YCu2/4H-SiC(0001)
functional: ML-r2SCAN with HSE06 band edges
remark: this method failed a lab check
electron barrier: 1.31 eV

PtSn2/Si(110), with interfacial Ti
functional: ML-r2SCAN with HSE06 band edges
remark: this method failed a lab check
electron barrier: 0.54 eV

Nb3Ga2 on ZnO(10-10)
functional: ML-r2SCAN with HSE06 band edges
remark: this method failed a lab check
electron barrier: -0.04 eV

Mo3Ga/diamond(110)
functional: ML-r2SCAN with HSE06 band edges
remark: this method failed a lab check
electron barrier: 4.31 eV

Hf2Si/ZnTe(001)
functional: ML-r2SCAN with HSE06 band edges
remark: this method failed a lab check
electron barrier: 1.21 eV

Mo2B on α-Ga2O3(0001)
functional: ML-r2SCAN with HSE06 band edges
remark: this method failed a lab check
electron barrier: 0.58 eV

PtSn2 on O-terminated diamond(001)
functional: ML-r2SCAN with HSE06 band edges
remark: this method failed a lab check
electron barrier: 3.13 eV

Zr3In on CdZnTe2(001)
functional: ML-r2SCAN with HSE06 band edges
remark: this method failed a lab check
electron barrier: 0.63 eV